Learned estimates of DFT results for materials that may not exist (not first-principles results).

Crystal  Space group  Functional  Remark  d ln μ/d ln V of the magnetic moment μ
Nd6Mg4Ni4P2O25  C2/c  ML-r2SCAN+U  4f moments left out  0.34